Surrogate-model predictions

When diffusion of interstitial He in Al₂O₃ (space group R3̄c) (corundum, q = +2) is calculated with ML-predicted r2SCAN, the migration barrier is 3.06 eV.

When diffusion of interstitial Nb in ordered Si₀.₅Ge₀.₅ (space group F4̄3m) (ordered zinc-blende, q = 0) is calculated with surrogate HSE06, the migration barrier is 2.1 eV.

When N migration by the vacancy mechanism in HfO2 (space group Pca21) (polar orthorhombic, on O's site, paired with a vacancy of O, charge +1) is calculated with ML-predicted r2SCAN, the migration barrier is 1.23 eV.

When Ag migration by the interstitial mechanism in In2O3 (space group Ia-3) (bixbyite, charge +2) is calculated with estimated HSE06, the migration barrier is 0.82 eV.

When diffusion of interstitial Sb in TiO₂ (space group P4₂/mnm) (rutile, q = +3) is calculated with ML-predicted r2SCAN, the migration barrier is 1.56 eV.

We ran surrogate r2SCAN on diffusion of interstitial C in GaP (space group F4̄3m) (zinc-blende, q = -2) and found that its migration barrier is 1.11 eV.

When the Ti–vacancy pair moving on the Zn sublattice in ZnTe (space group F4̄3m) (zinc-blende, q = -2) is calculated with ML-predicted HSE06, the migration barrier is 1.5 eV.

We ran ML-estimated r2SCAN on diffusion of interstitial Cl in Y₂O₃ (space group Ia3̄) (bixbyite, q = +1) and found that its migration barrier is 1.64 eV.